These calculated values have been blurred a little, so none is exact

Calculations on the calcium–hafnium complex (Ca_Al–Hf_Al) in alpha-aluminium oxide in R-3c, rhombohedral with approximate HSE06 yield a (-/2-) CTL above the VBM of 7.82 eV.
With approximate HSE06, we obtain for N on Ge's site next to a vacancy of Ge in diamond-cubic Ge in Fd-3m a (2-/3-) CTL above the VBM of 1.29 eV.
Calculations on Sb on Sn's site next to a vacancy of Sn in rutile SnO2 in P42/mnm with approximate HSE06 (remark: Sb_Sn–v_Sn can rearrange into a lower defect) yield a (2-/3-) CTL above the VBM of 1.93 eV.
With approximate HSE06, we obtain for N on O's site next to S on O's site in wurtzite ZnO in P63mc (remark: N_O–S_O(+4) may not be converged; N_O–S_O can rearrange into a lower defect) a (4+/3+) CTL above the VBM of 0.06 eV.
Calculations on the beryllium–carbon complex (Be_B–C_N) in cubic BN (boron nitride) in F-43m, cubic with approximate HSE06 yield a (-/2-) CTL above the VBM of 3.03 eV.
Calculations on the fluorine–oxygen complex (F_O–O_i) in monoclinic ordered Hf0.5Zr0.5O2 in Pc, monoclinic (ordered alloy phase) with approximate HSE06 (remark: the host may rearrange around F_O–O_i(+2); the host may rearrange around F_O–O_i(+1)) yield a (2+/+) CTL above the VBM of 0.98 eV.
With approximate HSE06, we obtain for Mn on Ga's site next to a vacancy of Ga in wurtzite GaN in P63mc a (2+/+) CTL above the VBM of 0.42 eV.
Calculations on a nitrogen vacancy (V_N) in beta-silicon nitride with approximate HSE06 yield a (+/0) CTL above the VBM of 2.72 eV.
With approximate HSE06, we obtain for the magnesium–zirconium complex (Mg_Al–Zr_Al) in wurtzite aluminum nitride (remark: at or just beyond a band edge in HSE06) a (-/2-) CTL above the VBM of 5.74 eV.
Calculations on the tin–vacancy complex (Sn_Ge–V_Si) in zinc-blende Si0.5Ge0.5 in F-43m, cubic (ordered alloy phase) with approximate HSE06 yield a (0/-) CTL above the VBM of 0.39 eV.
With approximate HSE06, we obtain for the niobium–silicon complex (Nb_Zr–Si_Zr) in monoclinic zirconium oxide a (2+/+) CTL above the VBM of 0.72 eV.
Calculations on the nitrogen–titanium complex (N_O–Ti_Ga) in β-gallia with approximate HSE06 (remark: N_O–Ti_Ga(+5) may not be converged; N_O–Ti_Ga(+4) may not be converged; the host may rearrange around N_O–Ti_Ga(+5)) yield a (5+/4+) CTL above the VBM of 0.53 eV.
With approximate HSE06, we obtain for the hafnium–zirconium complex (Hf_La–Zr_La) in hexagonal lanthanum(III) oxide (remark: a level of Hf_La–Zr_La(-1) may be missing) a (0/-) CTL above the VBM of 4.87 eV.
Calculations on the magnesium–zirconium complex (Mg_Hf–Zr_Hf) in o-hafnium dioxide in Pca21, orthorhombic with approximate HSE06 (remark: the host may rearrange around Mg_Hf–Zr_Hf(+1)) yield a (+/0) CTL above the VBM of 0.18 eV.
Calculations on the fluorine–titanium complex (F_C–Ti_Si) in 4H-silicon carbide in P63mc, hexagonal with approximate HSE06 yield a (0/-) CTL above the VBM of 2.3 eV.
With approximate HSE06, we obtain for Cl on S's site next to W on Mo's site in 2H-MoS2 in P63/mmc a (+/0) CTL above the VBM of 1.11 eV.
Calculations on C on As's site next to C on As's site in cubic BAs in F-43m with approximate HSE06 yield a (0/2-) CTL above the VBM of 0.73 eV.
With approximate HSE06, we obtain for a silicon vacancy (V_Si) in hafnon (hafnium orthosilicate) (remark: v_Si(+2) can rearrange into a lower defect; the host may rearrange around v_Si(+2); v_Si(0) can rearrange into a lower defect; v_Si can rearrange into a lower defect) a (2+/0) CTL above the VBM of 0.57 eV.
Calculations on the molybdenum–silicon complex (Mo_In–Si_In) in c-indium sesquioxide with approximate HSE06 yield a (3+/2+) CTL above the VBM of 2.32 eV.
With approximate HSE06, we obtain for an oxygen vacancy (V_O) in cubic yttrium(III) oxide a (+/0) CTL above the VBM of 4.25 eV.
Calculations on Li on Zn's site next to Sn on Ga's site in InGaZnO4 in P2/m (an ordered alloy) with approximate HSE06 yield a (2+/+) CTL above the VBM of -0.31 eV.
Calculations on Mg on In's site next to a vacancy of P in zinc-blende InP in F-43m with approximate HSE06 (remark: at or just beyond a band edge in HSE06) yield a (0/-) CTL above the VBM of 1.38 eV.